Estimates for ideal, clean interfaces

ScGe(111) [Cmcm] grown on SrSn(010) [Cmcm] | ML-estimated r2SCAN+rVV10 | work of separation: 1.1 J/m²
LaH2(111) [Fm-3m] grown on RbDyO2(10-11) [R-3m] | ML-estimated r2SCAN+rVV10 (remark: this method failed a lab check: work of separation) | work of separation: 0.8 J/m²
VB2(10-12) [P6/mmm] grown on Fe3Al(100) [Fm-3m] | ML-estimated r2SCAN+rVV10 | work of separation: 5.5 J/m²
LaSeF(10-10) [P63/mmc] grown on ZnGa2O4(100) [Fd-3m] | ML-estimated r2SCAN+rVV10 | work of separation: 1.6 J/m²
FePt(101) [P4/mmm] grown on ScTe(10-10) [P63/mmc] | ML-estimated r2SCAN+rVV10 | work of separation: 1.5 J/m²
P63/mmc MnAs(10-10) on F-43m ErAuSn(110) | ML-estimated r2SCAN+rVV10 (remark: this method failed a lab check: work of separation) | work of separation: 1.8 J/m²
P63/mmc AgAlO2(10-10) on P2/c MgWO4(110) | ML-estimated r2SCAN+rVV10 | work of separation: 0.9 J/m²
film of TiAl(101) on NbC(001) | ML-estimated r2SCAN+rVV10 (remark: this method has passed no lab check, and failed one on pairs that react) | work of separation: 2.8 J/m²